# Neural-network predictions (not simulated directly)

Task: estimate the ML-r2SCAN+rVV10 with HSE06 band edges result for monolayer SnO on HfSiS (remark: this method failed a lab check).
Answer: electron barrier 2.50 eV

Task: estimate the ML-r2SCAN+U result for Sr2Mn3(HPO4)2(PO4)2 [P21/c].
Answer: hole mass 19.0 m_e

Q: What does ML-r²SCAN give for a (150)-oriented Ti₄FeN₂ surface [No. 63]?
A: The surface energy is 2.30 J/m².

Q: What does ML-r2SCAN+rVV10 give for bilayer LuBr(OH)2 (remark: this method failed a lab check)?
A: The work of separation is 0.747 J/m².

Task: estimate the ML-r²SCAN result for the AlN(0001̄)–Ti₅Sn₃ interface.
Answer: interface energy 1.93 J/m²

Q: What does ML-HSE give for the H interstitial (Hᵢ) in Ag₂CdGeTe₃Se [No. 8] (remark: further charges may be stable)?
A: The transition level above valence band (+1/0) is 0.62 eV.

Q: What does ML-r2SCAN and HSE06 give for Sr₂La₂ScGaSi₂O₁₂ [No. 216]?
A: The static dielectric constant is 22.4.

Task: estimate the ML-r²SCAN result for the (110) surface of Ni2TiAl [Fm-3m].
Answer: surface energy 2.00 J/m²

Q: What does ML-r2SCAN+rVV10 give for a (100)-oriented Li₂BeGeTe₄ surface [No. 82]?
A: The surface energy is 0.52 J/m².

Task: estimate the ML-HSE result for Y₃Sc₂Te₂RuI₁₇ [No. 164].
Answer: estimated band gap 1.63 eV

Q: What does ML-r2SCAN+U give for a (010)-oriented SrY₂NiO₅ surface [No. 71] (from the bulk band edges)?
A: The ionization potential is 5.61 eV.

Q: What does ML-r²SCAN give for a MgSn/ZrO₂ stack (remark: a learned potential made the glass; this method failed a lab check)?
A: The effective work function is 3.58 eV.

Q: What does ML-r²SCAN give for Rb₂TaNbO₆ [No. 187]?
A: The bulk modulus is 111 GPa.

Q: What does ML-r2SCAN with hybrid band edges give for GaN covered by V₀.₇Dy₀.₃O₂.₂ (remark: a learned potential made the glass; this method failed a lab check; 4f levels left out)?
A: The electron barrier is 0.92 eV.

Q: What does ML-r2SCAN+rVV10 give for a (110)-oriented Ga₄SnAs₂Se surface [No. 121] (from the bulk band edges)?
A: The ionization potential is 4.99 eV.

Q: What does ML-r2SCAN+rVV10 give for two-layer Pb₂Bi₂S₅ (remark: this method failed a lab check)?
A: The work of separation is 0.286 J/m².

Q: What does ML-r²SCAN give for Y₄Ru₂Ag [No. 166]?
A: The plasma frequency is 3.38 eV.

Q: What does ML-r²SCAN give for a (101)-oriented Rb₂PbP₄O₁₂ surface [No. 82]?
A: The surface energy is 0.38 J/m².

Task: estimate the ML-r2SCAN+rVV10 result for bilayer VF4 (remark: this method failed a lab check).
Answer: work of separation 0.268 J/m²

Q: What does ML-r²SCAN give for Ca₃Hg₂ [No. 127]?
A: The plasma frequency is 3.76 eV.

Task: estimate the ML model of a learned potential result for amorphous Sb14Si21Se22S43.
Answer: density 2.89 g/cm³

Q: What does ML-r2SCAN+rVV10 with HSE06 band edges give for Ni₃N(0001)/SiO₂(100) (I4̄2d) (remark: this method failed a lab check)?
A: The electron barrier is 3.57 eV.

Q: What does ML-r2SCANh give for KCuHgSiTe4 [P21] (remark: without LO-TO splitting)?
A: The highest zone-center phonon frequency is 395 cm⁻¹.

Q: What does ML-r²SCAN give for C₄H₆O₆Zn [No. 14]?
A: The static dielectric constant is 5.52.